Machine-learning estimates for known or invented materials:

ML-r²SCAN run on Ba₂HfO₄ (#138) finished: static dielectric constant = 25
ML-r2SCAN and r2SCAN+rVV10 run on Cu2NiPS4 (I-4) finished: static dielectric constant = 13